Crystal, Space group, Theory, Result
Rb₂Ru(OH)₆, P3̄, ML-r²SCAN+rVV10, mean electron mass 19.2 m_e
Sc₂RhCuFe₄, P1, ML-DFT (r2SCAN), plasma frequency 2.79 eV
P₂Cl, Fddd, ML-r²SCAN+rVV10, bulk modulus 18.9 GPa
ZrSiS/1L-ZrS₂ junction, -, ML-r²SCAN+rVV10, unrelaxed work of separation 0.27 J/m²